Machine-learning estimates, not calculations

compound & space group & case & method & remark & result \\
\hline
hafnia (HfO$_{2}$) & Pca2$_{1}$, No. 29 & Zr$_{\mathrm{Hf}}$-W$_{\mathrm{Hf}}$ & ML-HSE06 & shallow levels aren't counted & charge-state transition level (0/-1) referenced to the VBM 4.83 eV \\
zinc-blende silicon carbide & - & H$_{\mathrm{i}}$-Cl$_{\mathrm{C}}$ & estimated HSE06 & - & binding energy (energy released on pairing) for Cl$_{\mathrm{C}}^{+1}$ + H$_{\mathrm{i}}^{+1}$ -> (Cl$_{\mathrm{C}}$-H$_{\mathrm{i}}$)$^{+2}$ 1.89 eV \\